# Surrogate-model predictions for known or invented materials (not first-principles results)

Cu2GeSe3 (copper germanium selenide) (No. 44) | ML-r2SCAN | mean linear thermal expansion at 300 K: 11.5 ppm/K
InGaSb4 (Pm) | ML-r²SCAN, quasi-harmonic to first order | mean linear thermal expansion at 300 K by r2SCAN: 9.2 10⁻⁶/K
Ta4Nb4GaSi12B (No. 139) | ML-r²SCAN, quasi-harmonic to first order | mean linear thermal expansion at 300 K by r2SCAN: 7.3 10⁻⁶/K
ErScSeS2 (Cc) | ML-r²SCAN+rVV10, quasi-harmonic to first order | mean linear thermal expansion at 300 K by r2SCAN: 9.1 10⁻⁶/K
YGe2 (No. 141) | ML-r2SCAN | mean linear thermal expansion at 300 K: 17.9 ppm/K
SrMn2P2 (No. 164) | ML-r²SCAN, quasi-harmonic to first order | mean linear thermal expansion at 300 K by r2SCAN: 11.8 10⁻⁶/K
Pt4S (No. 114) | ML-r2SCAN | mean linear thermal expansion at 300 K: 10.2 ppm/K
Ba2GaNi3Ir6 (P6/mmm) | ML-r²SCAN, quasi-harmonic to first order | mean linear thermal expansion at 300 K by r2SCAN: 9.0 10⁻⁶/K